Machine-learning estimates, not calculations

When the F-Y pair (F_O–Y_In) in bixbyite In2O3 is calculated with ML-HSE06, the binding energy for neutral defects (positive = bound) is 0.1 eV.
When the C-Sc pair (C_O–Sc_Ge) in rutile GeO2 in #136 is calculated with ML-estimated HSE06 (remark: shallow levels aren't counted), the (−1/−2) double acceptor level above the valence band is 2.95 eV.
We ran ML-estimated HSE06 on the Ge-Cu pair (Ge_Al–Cu_i) in alpha-Al2O3 in #167 and found that its binding energy for Ge_Al^{-1} + Cu_i^{-1} → (Ge_Al-Cu_i)^{-2} (positive = bound) is 1.55 eV.
We ran ML-estimated HSE06 on Sn migration by the interstitial mechanism in CdTe in F-43m (zinc-blende, charge +2) and found that its migration barrier is 0.89 eV.
We ran ML-HSE06 on Pd hopping between interstitial positions in monoclinic ZrO2 (1+ charge state) and found that its migration barrier is 2.74 eV.
When the C-Cl pair (C_i–Cl_i) in AlN is calculated with surrogate HSE06, the binding energy for C_i^{0} + Cl_i^{0} → (C_i-Cl_i)^{0} (positive = bound) is 1.9 eV.
When V_O-mediated Cl_O diffusion in wurtzite BeO (1+ charge state) is calculated with ML-predicted r²SCAN, the migration barrier is 5.02 eV.
When the Al-Al pair (Al_Mo–Al_Mo) in molybdenite (MoS2) in #194 is calculated with surrogate HSE06, the binding energy for Al_Mo^{-2} + Al_Mo^{-1} → (Al_Mo-Al_Mo)^{-3} (positive = bound) is -0.35 eV.
We ran ML-estimated HSE06 on the As-Sc pair (As_Si–Sc_Si) in quartz (SiO2) in #154 (remark: shallow levels aren't counted) and found that its (+1/0) donor level above the valence band is 0.56 eV.
We ran ML-estimated HSE06 on the C-Na pair (C_Hf–Na_Hf) in monoclinic HfO2 (remark: shallow levels aren't counted) and found that its (0/−1) acceptor level above the valence band is 1.01 eV.
We ran ML-estimated HSE06 on Ti hopping between interstitial positions in GaN (neutral charge state) and found that its migration barrier is 1.96 eV.
We ran surrogate HSE06 on La on B's site next to Li on B's site in cubic BAs in F-43m and found that its binding energy for La_B^{0} + Li_B^{0} → (La_B-Li_B)^{0} (positive = bound) is 0.82 eV.
We ran surrogate HSE06 on the Sr-Ga pair (Sr_Ga–Ga_i) in monoclinic Ga2O3 and found that its binding energy for Sr_Ga^{-1} + Ga_i^{+1} → (Sr_Ga-Ga_i)^{0} (positive = bound) is 0.74 eV.
When the Ge-O pair (Ge_C–O_i) in diamond (C) is calculated with estimated HSE06, the binding energy for EF = Ev + Eg/2 (positive = bound) is 0.03 eV.
We ran ML-HSE06 on the B-S pair (B_La–S_O) in hexagonal La2O3 in #164 and found that its binding energy for B_La^{-3} + S_O^{0} → (B_La-S_O)^{-3} (positive = bound) is 1.45 eV.
When the Cu-K pair (Cu_i–K_i) in Si is calculated with ML-estimated HSE06 (remark: shallow levels aren't counted), the (+1/0) donor level above the valence band is 1 eV.